Estimates, from a fitted model

For each compound: ML-estimated Debye temperature θ_D [K]; ML-estimated formation enthalpy [eV/atom]
Cu1.79Ru0.21 | 324, 0.07
GdRuSb3 | 236, -0.63
cubic TiTa (No. 229) | 189, -0.02
NdSr0.51Ba0.49ZnO4 | 383, -2.92
Ho0.95Gd0.05NiSn | 279, -0.71
hexagonal Li0.3Ta0.94Nb0.06S2 (No. 194) | 261, -1.30
orthorhombic ZnY2MgO5 (No. 71) | 509, -3.25
Mn2.15Ir5Si0.2B1.8 | 301, -0.36
monoclinic AgBr5 (No. 14) | 115, -0.20
Ho3Co4Ge13 | 330, -0.44
NbB2C | 909, -0.51
SiV6Ni6 | 484, -0.32
cubic Sc0.93Fe0.86Mo0.07O0.14 (No. 225) | 382, -0.56
MnAlPt2 | 267, -0.78
CeCuPt | 189, -0.73
Mo3B | 547, -0.26
In8S1.61Te13.39 | 160, -0.36
hexagonal La7Fe3 (No. 186) | 153, -0.02
Sn0.37In0.63Te | 170, -0.36
Sr4CuBi2SeO11 | 307, -2.07
PrGaCu11 | 304, -0.10
YRh3Ge2 | 405, -0.86
Ni6W6N | 413, -0.12
Mn2Os2O7 | 442, -1.49
CoEuNiP2 | 300, -0.92
Zn3Bi2 | 158, -0.02
Ti(WS4)2 | 211, -0.68
Al8Y2Ni | 497, -0.48
YB2Ni3 | 546, -0.52
In8S0.54Te14.46 | 157, -0.35
ZrRh2B2N | 430, -0.83
YPd2In | 238, -0.83